Formula, Symmetry, Theory, Remark, Highest optical phonon frequency at Γ [cm^-1]
Li7CuTe2O10, P-1, ML-r²SCAN, without LO-TO splitting, 712
DySc₂O₄Cl, P4/mmm, ML-r²SCAN, without LO-TO splitting, 648